Task: estimate the ML-r2SCAN result for the (10-1) surface of Ca6Cr3Co3N10 in P1.
Answer: vacuum work function 2.6 eV